## Ag2CdGeSe4 (space group I-42m), Sb-for-Ge substitution (Sb_Ge)
ML-r2SCAN+rVV10 with HSE06 band edges results
remark: further charges may be stable
E(+1/0) - E_VBM: 0.7 eV

## MgCuP (space group P4/nmm), P-on-Mg antisite defect (P_Mg)
ML-HSE06 hybrid DFT results
remark: further charges may be stable
E(+1/0) - E_VBM: 0.2 eV

## CdGaPS (space group R3m), Ce-for-Ga substitution (Ce_Ga)
ML-DD-RSH-CAM results
remark: further charges may be stable
E(+1/0) - E_VBM: 0.7 eV

## Mg3O2S (space group Immm), Li-for-S substitution (Li_S)
ML-r2SCAN with HSE06 band edges results
remark: further charges may be stable
E(+1/0) - E_VBM: 3.7 eV

## CaSiN2 (space group P21/c), interstitial Si
ML-r2SCAN with HSE06 band edges results
remark: further charges may be stable
E(+1/0) - E_VBM: 2.6 eV

## BeCdGe2P4 (space group I-4), Cd vacancy defect (Vac_Cd)
ML-HSE06 hybrid DFT results
remark: further charges may be stable
E(+1/0) - E_VBM: 0.4 eV

## Ca5Ge2As6 (space group Pbam), As vacancy defect (Vac_As)
ML-DD-RSH-CAM results
remark: further charges may be stable
E(+1/0) - E_VBM: 0.5 eV

## Ba6PbNb4O18 (space group R-3m), Er-for-Ba substitution (Er_Ba)
ML-HSE06 hybrid DFT results
remark: further charges may be stable; 4f levels left out
E(+1/0) - E_VBM: 3.5 eV